# Predictions of a model fitted to DFT for materials that may not exist

According to ML-DFT-r2SCAN, a neutral O vacancy in RbK3(SeO4)2 in Pnma (O-rich) has a formation energy of 1.34 eV. At the ML-r2SCAN+rVV10 level, the point defect V_S⁰ in ordered GeSe0.25S0.75 in P-1, no. 2 (in the sulfur-rich limit) shows a formation energy of 2.42 eV.